Approximate values from a learned model for known or invented materials (not first-principles results).

[ML-r2SCAN] TiCuSi in I4/mmm, (110) surface: surface energy per unit area = 1.81 J m⁻²
[ML-r2SCAN+rVV10 with HSE06 band edges] Al2O3(0001) (R-3c) on a GeO2(100) (P42/mnm) substrate: Ev(Al2O3) - Ev(GeO2) = 2.30 eV
[ML-r2SCAN+rVV10] glassy (ZnO)0.804(SnO2)0.138(In2O3)0.058 (remark: a learned potential made the glass): mass density (ρ) = 5.98 g/cc
[ML-r2SCAN+rVV10] glassy Hf0.61Te0.39O0.8N0.8 (remark: a learned potential made the glass): elastic modulus = 107 GPa
[ML-r2SCAN+rVV10] Mg3(SeO3)2Cl2 in C2/m: hole effective mass mh* = 3.7 m_0
[ML-r2SCAN] glassy As4Sb24S72 (remark: a learned potential made the glass): dielectric constant κ (static) = 13.7
[ML-r2SCAN+rVV10] Mo-terminated SrMoO3(001) (cubic perovskite type)–Ti(0001) interface (remark: this method failed a lab check): interface separation energy = 4.05 J m⁻²
[ML-r2SCAN+rVV10] glassy (ZnO)0.651(SnO2)0.206(Al2O3)0.074(In2O3)0.069 (remark: a learned potential made the glass): mass density (ρ) = 5.72 g/cc
[ML-r2SCAN+rVV10] Mn10H10N5O6Ni in P-1: average electron effective mass = 3.6 m_0
[ML-r2SCAN] fcc zinc, As at infinite dilution: solution energy relative to the elemental solute = 0.72 eV
[ML-r2SCAN+rVV10] Ba2ZnN2(110) (I4/mmm) covered by AlWO4(20-1) (C2/m) (remark: this method failed a lab check): work of separation per unit area = 0.96 J m⁻²
[ML-r2SCAN with HSE06 band edges] Mo3Si on SiGe(001) (remark: this method failed a lab check): n-type Schottky barrier = 0.67 eV
[ML-r2SCAN+rVV10] monolayer ZrS2 on Cu(111): unrelaxed work of separation W_sep = 1.16 J m⁻²
[ML-HSE06] glassy Ge42As17Se12S29 (remark: a learned potential made the glass): predicted E_gap (excl. tail states) = 1.86 eV
[ML-r2SCAN] HfO2–Ga3Re interface (remark: a learned potential made the glass; this method failed a lab check): gate electrode EWF = 3.82 eV
[an ML model of a dielectric-dependent hybrid with spin–orbit coupling] interface of Sr0.5Pb0.5TiO3 with NaSbO3 (substrate: K0.5Ag0.5NbO3(001)) (remark: this method failed a lab check): Ev(Sr0.5Pb0.5TiO3) - Ev(NaSbO3) = 1.69 eV
[ML-r2SCAN+rVV10] 1L TiS3 contacted by NiSi2(111): unrelaxed work of separation W_sep = 0.62 J m⁻²
[ML-r2SCAN] ScPtIn2 in Cmcm: bulk modulus B0 = 108 GPa
[ML-HSE06] HgS2O6F2 in P4/mmm: predicted Eg = 4.46 eV
[ML-r2SCAN] K/BAs(110) interface: interfacial energy γ = 0.11 J m⁻²
[ML-HSE06] YBi7Ti16O44 in P1, (20-1) surface, from the bulk band edges: IP = 7.37 eV
[ML-r2SCAN] Y2Zr3Ni2As3 in C2/c: predicted Eg = 0.00 eV
[ML-HSE06] BeZnSe2 in Pmc21, (110) surface, from the bulk band edges: IP = 6.27 eV
[ML-r2SCAN] La2Pd3AuSn4 in P-4m2: predicted Eg = 0.00 eV